Properties predicted by machine learning for known or invented materials (not calculations).

ML-DFT (r2SCAN) run on strontium magnesium fluoride in I41/amd, (100)-oriented surface finished: ionization potential = 8.6 eV
ML-DFT (r2SCAN) run on C7H5FO2 in P21/c, (013) surface finished: ionization potential = 5.9 eV